Estimates from a network trained on simulations.

| crystal | symmetry | theory | result |
|---|---|---|---|
| Sr₂SiSb₄ | I4̄2d | ML-r2SCAN+rVV10 | spectral width of the hyperbolic regime 0.014 eV |
| BeTi₂O₅ | Cmcm | ML-r²SCAN | band-gap shift per unit pressure 2 meV/GPa |
| InSb2P | Pmm2 | ML-r²SCAN | dielectric loss factor ε″ at 633 nm wavelength 29.2 |
| LiGa₂AgS₂O₂ | P2₁/c | ML-r2SCAN shifted to the HSE06 gap | direct absorption onset at α = 10 μm⁻¹ 4.16 eV |
| CaMg₂Y₂Ge₂ | P3̄m1 | ML-r²SCAN | imaginary part of the interband dielectric function at 0.5 eV 20.6 |
| Zn3Ga2Cr12S24 | I-4m2 | ML-r²SCAN | separation between the lowest conduction band and the next one of the same spin 0.31 eV |
| V₁₈Si₂AsPd₃ | R3 | ML-r²SCAN | electronic density of states at the Fermi level N(EF) 1.01 per eV per atom |
| BaMgCo(PO4)2 | P-1 | ML-r2SCAN+U | average sound velocity 3.30 km s⁻¹ |
| CaNi₂GeAu | I4mm | ML-r²SCAN | cohesive energy 4.15 eV/atom |
| Au₃Bi | I4/mmm | ML-r²SCAN | energy of formation including the spin-orbit interaction 0.12 eV/atom |
| ordered Ba₀.₅Sr₁.₅Si₀.₂₅Ge₀.₇₅ | P6̄2m | ML-r²SCAN | imaginary part of the interband dielectric function at 1.25 eV 11.0 |
| Ta2Ni2Rh | Pmmm | ML-r²SCAN | bulk resistivity × electron mean free path 11.7 ×10⁻¹⁶ Ω m² |